A fitted model's guesses for known or invented materials (not simulated directly)

Calculations on the Al₃CuSb₂Se₂ (001) surface in P4̄m2 (from the bulk band edges) with ML-HSE06 yield a valence band maximum below the vacuum level of 5.39 eV.

With ML-HSE06, we obtain for the BiInNi₂Th₂ (105) surface in I4̄2d (from the bulk band edges) a valence band maximum below the vacuum level of 3.90 eV.

Calculations on the Ba₃O₂₆Ta₆Zr₄ (101̄0) surface in P6̄2m (from the bulk band edges) with ML-r2SCAN yield a valence band maximum below the vacuum level of 7.15 eV.

Calculations on the Mg₂O₃Zn (131) surface in C2/m (from the bulk band edges) with ML-r2SCAN+U yield a valence band maximum below the vacuum level of 5.32 eV.

Calculations on the P₂S₆Sr₂ (001) surface in R3̄ (from the bulk band edges) with ML-r2SCAN yield a valence band maximum below the vacuum level of 6.58 eV.

With ML-HSE06, we obtain for the (100) surface of SrCaMo2O8 in I-4m2 (from the bulk band edges) a valence band maximum below the vacuum level of 8.79 eV.

With ML-r2SCAN, we obtain for the orthorhombic AgInS₂ (110) surface (from the bulk band edges) a valence band maximum below the vacuum level of 6.09 eV.

Calculations on the HLiO₄SeZn (100) surface in Pnma (from the bulk band edges) with ML-HSE06 yield a valence band maximum below the vacuum level of 7.51 eV.